Surrogate-model predictions for materials that may not exist.

When Zr₅CoTcB₅Ru (#15) is calculated with ML-r2SCAN, the Drude plasma energy (maximum over directions) is 2.89 eV.